amorphous As5Ge81P14; ML-r2SCAN+rVV10 (remark: a learned potential made the glass); Young's modulus E: 71 GPa
stack of two CaMgP2Se6 monolayers; ML-r2SCAN+rVV10 (remark: this method failed a lab check); ideal work of separation: 0.222 J/m²